ML-r²SCAN+rVV10 gives Y2Zn2Cd5Sn2Se8S4 (P-1) a mean lattice thermal conductivity with one isotope of each element at 300 K by the Boltzmann equation in r2SCAN of 0.81 W/(m K). ML-r²SCAN+rVV10 predicts that TiFe₁₅P₆₄ (C2) has a mean lattice thermal conductivity with one isotope of each element at 300 K by the Boltzmann equation in r2SCAN of 23.3 W/(m K). ML-r²SCAN+rVV10 gives AgSiF₆ (P1̄) (calculated at 300 K) an isotopically pure lattice thermal conductivity of 3.6 W/(m K). ML-r2SCAN predicts that MnY₂Se₂S₂ (Cm) (calculated at 300 K) has an isotopically pure lattice thermal conductivity of 2.08 W/(m K). ML-r²SCAN+rVV10 predicts that CaHgI4 (C2/m) has a mean lattice thermal conductivity with one isotope of each element at 300 K by the Boltzmann equation in r2SCAN of 0.47 W/(m K). ML-r²SCAN+rVV10 predicts that Ag₂InGaTe₂S₂ (C2) has a mean lattice thermal conductivity with one isotope of each element at 300 K by the Boltzmann equation in r2SCAN of 0.59 W/(m K). ML-r2SCAN gives K₃Gd₂V₃O₁₂ (C2/c) (temperature: 300) a mean lattice thermal conductivity with one isotope of each element at 300 K by the Boltzmann equation in r2SCAN of 1.12 W/(m K). ML-r2SCAN predicts that AgGaGeSe₄ (P2₁) (calculated at 300 K) has an isotopically pure lattice thermal conductivity of 1.30 W/(m K).